Estimates, from a fitted model

For each compound: ML-estimated point of fusion [kelvins]; ML-estimated thermal conductivity k [W/(cm K)]; ML-estimated bulk modulus [GPa]; ML-estimated average volume per atom [Å³]; ML-estimated linear expansion coefficient [10⁻⁶/K]
Cs3YBr6 [Fm-3m] is 1076 0.0055 12.8 43 34.1
K3TbI6 is 898 0.0060 11.3 44 35.1
EuIn [Pnma, no. 62] is 1200 0.095 32.5 32 22.4
AlPr5O9 is 2234 0.0201 136 15.3 9.9
Si2Pt is 1438 0.301 171 15.5 9.8
NaTaPS6 is 929 0.0157 19.0 24 18.5
Ce0.998Tm0.002 is 750 0.104 19.5 33 6.4
Te1.45Ba0.55 is 1141 0.0080 27.0 36 17.7
cobaltic chloride is 515 0.0189 23.1 21 24.2
CeGa is 1457 0.051 57 26 12.9
MgAl is 885 1.24 52 19.6 23.2
Sc6In4Ni13 is 1535 0.176 129 14.7 13.7
BaCa3TiN4 is 1703 0.0231 84 17.1 11.5
MgTeF6 is 762 0.0137 22.8 14.2 23.7
Tm2Ti is 1514 0.094 55 26 11.1
Na3ReI2O10 is 783 0.0094 32.1 14.9 31.1
indium(II) oxide is 1596 0.212 93 17.5 8.9
Y26Pd8In9 is 1352 0.0338 63 26 13.0
YbOs2 is 2286 0.103 215 17.5 8.5
Ba4Sc2TiSb2P4 is 1676 0.0118 46.2 29 12.8
Cd3Bi2SeS is 886 0.0057 41.6 28 12.3
Bi2Te2Pd3 [C2/m] is 915 0.121 65 23 15.2
RbZrAl2F11 is 1078 0.0204 48.5 13.6 12.0
AuSi2 is 1078 0.162 113 17.7 10.5
F5Sb is 374 0.0257 14.2 15.1 26.0
LaTm2 is 1467 0.094 40.2 32 10.1
K3Hg2F5 is 778 0.0169 36.3 19.2 29.7
NiB6 is 1737 0.390 212 7.5 7.4
Ni8NdO6 is 1601 0.060 173 10.8 13.2
CI2 is 483 0.0290 12.0 32 29.5
Li2NbF7 [P21/c] is 707 0.0188 31.9 11.6 25.9
Fe3Ge2 is 1248 0.0431 135 13.1 15.2